{"formula": "tetragonal Ti4Zn2Sn7O24", "sg": "I4mm", "xc": "ML-HSE", "estimated E_g^dir [eV]": 3.60}
{"formula": "trigonal LaCuTe2", "sg": "P3m1", "xc": "ML-r²SCAN", "estimated E_g^dir [eV]": 1.57}
{"formula": "rhombohedral Tl2ZrBr6", "sg": "R-3", "xc": "ML-r2SCAN+rVV10", "estimated E_g^dir [eV]": 3.04}
{"formula": "AgCoPdO4", "sg": "I41/a", "xc": "ML-r2SCAN+U", "estimated E_g^dir [eV]": 0.78}